Machine-learning estimates, not calculations

With surrogate HSE06, we obtain for a nearest-neighbor pair of Ta at an Al site and Sr replacing an Al atom in α-Al2O3 (R-3c) a binding energy (positive if they attract) (Sr_Al(-1) + Ta_Al(+2) → Sr_Al–Ta_Al(+1)) of 1.22 eV.

Calculations on the vanadium interstitial neighboring the Fe interstitial in polar orthorhombic hafnia (Pca21, No. 29) with ML-HSE yield an E_bind for (Fe_i-vanadium_i)••• formed from Fe_i• + vanadium_i•• (energy cost of separating the pair) of -0.11 eV.

With ML-estimated HSE06, we obtain for a single Mg atom replacing Si as a nearest neighbour of As substituting for O in α-quartz SiO2 a binding energy for all-neutral constituents of 5.26 eV.

Calculations on the Ge-on-Si substitution directly beside the Li interstitial in 4H-SiC with ML-predicted HSE06 yield a binding energy (positive if they attract) (Ge_Si(0) + Li_i(+1) → Ge_Si–Li_i(+1)) of 0.12 eV.

Calculations on Ga on Al's site next to interstitial Cl in wurtzite AlN with ML-predicted HSE06 yield a binding energy (positive if they attract) (Fermi level at mid-gap) of 0.12 eV.